Surrogate-model predictions

monoclinic HfO2, vacant O site neighboring a Co interstitial (Va_O–Co_i)
functional: ML-predicted HSE06 hybrid DFT
complex binding energy (positive means attraction) for neutral pair from neutral constituents: 0.98 eV

AlN, substitutional Ba impurity at the Al site neighboring a substitutional Zn impurity at the Al site (Ba_Al–Zn_Al)
functional: surrogate HSE06 hybrid DFT
complex binding energy (positive means attraction) for p-type limit, E_F = E_v: 0.4 eV

GaN, substitutional Be impurity at the Ga site neighboring a substitutional Y impurity at the Ga site (Be_Ga–Y_Ga)
functional: estimated HSE06 hybrid DFT
complex binding energy (positive means attraction) for Be_Ga (q = -1) + Y_Ga (q = 0) ⇌ (Be_Ga–Y_Ga) (q = -1): 0.2 eV

alpha-Al2O3, substitutional Sn impurity at the Al site neighboring a substitutional W impurity at the Al site (Sn_Al–W_Al)
functional: ML-predicted HSE06 hybrid DFT
complex binding energy (positive means attraction) for Sn_Al (q = -1) + W_Al (q = -2) ⇌ (Sn_Al–W_Al) (q = -3): 0.24 eV

ZnSe, substitutional Al impurity at the Zn site neighboring an O interstitial (Al_Zn–O_i)
functional: ML-HSE06 hybrid DFT
complex binding energy (positive means attraction) for Al_Zn (q = +1) + O_i (q = 0) ⇌ (Al_Zn–O_i) (q = +1): 0.29 eV

bixbyite In2O3 (Ia-3), Be on In's site next to interstitial O
functional: ML-predicted HSE06 hybrid DFT
complex binding energy (positive means attraction) for Be_In (q = +1) + O_i (q = +1) ⇌ (Be_In–O_i) (q = +2): 1.41 eV

monoclinic ZrO2, substitutional Re impurity at the Zr site neighboring a substitutional Te impurity at the O site (Re_Zr–Te_O)
functional: surrogate HSE06 hybrid DFT
complex binding energy (positive means attraction) for Re_Zr (q = -1) + Te_O (q = 0) ⇌ (Re_Zr–Te_O) (q = -1): 1.09 eV

GaP, substitutional Cu impurity at the Ga site neighboring a substitutional Si impurity at the Ga site (Cu_Ga–Si_Ga)
functional: ML-HSE06 hybrid DFT
complex binding energy (positive means attraction) for p-type limit, E_F = E_v: 0.24 eV

HfZrO4 (Pc), La on Hf's site next to interstitial Fe, an ordered alloy
functional: ML-predicted HSE06 hybrid DFT
complex binding energy (positive means attraction) for La_Hf (q = -1) + Fe_i (q = +3) ⇌ (La_Hf–Fe_i) (q = +2): 0.74 eV

cubic C (Fd-3m), substitutional Al neighboring substitutional Au (Al_C–Au_C)
functional: ML-estimated HSE06 hybrid DFT
complex binding energy (positive means attraction) for neutral pair from neutral constituents: 4.2 eV

beta-Ga2O3, substitutional C impurity at the O site neighboring a Na interstitial (C_O–Na_i)
functional: ML-predicted HSE06 hybrid DFT
complex binding energy (positive means attraction) for C_O (q = +2) + Na_i (q = +1) ⇌ (C_O–Na_i) (q = +3): -0.57 eV

α-quartz SiO2 (P3221), Se on O's site next to Sn on Si's site
functional: surrogate HSE06 hybrid DFT
complex binding energy (positive means attraction) for Se_O (q = 0) + Sn_Si (q = 0) ⇌ (Se_O–Sn_Si) (q = 0): 0.57 eV

ZnO, substitutional Ti impurity at the Zn site neighboring a Fe interstitial (Ti_Zn–Fe_i)
functional: estimated HSE06 hybrid DFT
complex binding energy (positive means attraction) for E_F = E_v + E_g/2: -1.1 eV

4H-SiC (P63mc), Mg on Si's site next to interstitial F
functional: surrogate HSE06 hybrid DFT
complex binding energy (positive means attraction) for Mg_Si (q = 0) + F_i (q = +1) ⇌ (Mg_Si–F_i) (q = +1): 1.86 eV

GaAs, substitutional C impurity at the As site neighboring a substitutional Sr impurity at the Ga site (C_As–Sr_Ga)
functional: estimated HSE06 hybrid DFT
complex binding energy (positive means attraction) for neutral pair from neutral constituents: 0.8 eV

diamond-cubic Ge (Fd-3m), Mg on Ge's site next to interstitial vanadium (V, which isn't a vacancy)
functional: ML-HSE06 hybrid DFT
complex binding energy (positive means attraction) for Mg_Ge (q = -2) + vanadium_i (q = +2) ⇌ (Mg_Ge–vanadium_i) (q = 0): 1.47 eV

monoclinic InGaZnO4 (P2/m), substitutional Fe impurity at the Ga site neighboring a substitutional Mg impurity at the Ga site (Fe_Ga–Mg_Ga), ordered arrangement of the alloy atoms
functional: surrogate HSE06 hybrid DFT
complex binding energy (positive means attraction) for Fe_Ga (q = 0) + Mg_Ga (q = -1) ⇌ (Fe_Ga–Mg_Ga) (q = -1): 0.05 eV

AlAs, substitutional Be impurity at the Al site neighboring a Li interstitial (Be_Al–Li_i)
functional: surrogate HSE06 hybrid DFT
complex binding energy (positive means attraction) for E_F = E_v + E_g/2: 0.52 eV

cubic Cu2O (Pn-3m), F interstitial neighboring a N interstitial (F_i–N_i)
functional: surrogate HSE06 hybrid DFT
complex binding energy (positive means attraction) for F_i (q = 0) + N_i (q = +1) ⇌ (F_i–N_i) (q = +1): 1.8 eV

h-BN (P63/mmc), La on B's site next to Li on B's site
functional: ML-predicted HSE06 hybrid DFT
complex binding energy (positive means attraction) for p-type limit, E_F = E_v: 2.09 eV

β-Si3N4 (P63/m), substitutional Sn impurity at the Si site neighboring a substitutional Sr impurity at the Si site (Sn_Si–Sr_Si)
functional: ML-estimated HSE06 hybrid DFT
complex binding energy (positive means attraction) for Sn_Si (q = 0) + Sr_Si (q = -2) ⇌ (Sn_Si–Sr_Si) (q = -2): -0.02 eV

cassiterite (SnO2), substitutional Ti impurity at the Sn site neighboring a vacant Sn site (Ti_Sn–Va_Sn)
functional: estimated HSE06 hybrid DFT
complex binding energy (positive means attraction) for Ti_Sn (q = 0) + Va_Sn (q = -4) ⇌ (Ti_Sn–Va_Sn) (q = -4): 0.93 eV

GaSb, substitutional F impurity at the Sb site neighboring a Mn interstitial (F_Sb–Mn_i)
functional: ML-HSE06 hybrid DFT
complex binding energy (positive means attraction) for F_Sb (q = 0) + Mn_i (q = +1) ⇌ (F_Sb–Mn_i) (q = +1): 1.21 eV

2H-MoS2 (P63/mmc), substitutional N impurity at the S site neighboring a vacant Mo site (N_S–Va_Mo)
functional: surrogate HSE06 hybrid DFT
complex binding energy (positive means attraction) for n-type limit, E_F = E_c: -0.61 eV

InP, substitutional Cu impurity at the In site neighboring a substitutional Li impurity at the In site (Cu_In–Li_In)
functional: estimated HSE06 hybrid DFT
complex binding energy (positive means attraction) for Cu_In (q = -1) + Li_In (q = -1) ⇌ (Cu_In–Li_In) (q = -2): 0.24 eV

wurtzite BeO, substitutional La impurity at the Be site neighboring a substitutional P impurity at the O site (La_Be–P_O)
functional: ML-predicted HSE06 hybrid DFT
complex binding energy (positive means attraction) for La_Be (q = +1) + P_O (q = -1) ⇌ (La_Be–P_O) (q = 0): 1.47 eV

tetragonal ZrSiO4 (I41/amd), substitutional B impurity at the Zr site neighboring a substitutional Mg impurity at the Zr site (B_Zr–Mg_Zr)
functional: surrogate HSE06 hybrid DFT
complex binding energy (positive means attraction) for E_F = E_v + E_g/2: -0.3 eV

Si, substitutional Au neighboring substitutional Pd (Au_Si–Pd_Si)
functional: ML-predicted HSE06 hybrid DFT
complex binding energy (positive means attraction) for neutral pair from neutral constituents: 1.51 eV

zinc-blende ZnS (F-43m), substitutional Ag impurity at the Zn site neighboring a substitutional Te impurity at the S site (Ag_Zn–Te_S)
functional: ML-HSE06 hybrid DFT
complex binding energy (positive means attraction) for Ag_Zn (q = 0) + Te_S (q = +2) ⇌ (Ag_Zn–Te_S) (q = +2): 0.79 eV

anatase TiO2 (I41/amd), As on O's site next to a vacancy of Ti
functional: surrogate HSE06 hybrid DFT
complex binding energy (positive means attraction) for As_O (q = +3) + Va_Ti (q = -4) ⇌ (As_O–Va_Ti) (q = -1): 3.3 eV

2H-WSe2, substitutional Ti impurity at the W site neighboring a substitutional Ti impurity at the W site (Ti_W–Ti_W)
functional: surrogate HSE06 hybrid DFT
complex binding energy (positive means attraction) for neutral pair from neutral constituents: 0.11 eV